Estimates for ideal, clean interfaces

estimated r²SCAN+rVV10 gives PdCoO$_2$ (01$\bar{1}$2) (R$\bar{3}$m) on a LiCl (100) (Fm$\bar{3}$m) substrate (remark: this method failed a lab check: work of separation) an ideal work of separation (W$_{sep}$) of 0.53 J/m2.
estimated r²SCAN+rVV10 predicts that Pm-3m LaPb3(100) on F-43m BAs(100) (remark: this method failed a lab check: work of separation) has an ideal work of separation (W$_{sep}$) of 1.91 J/m2.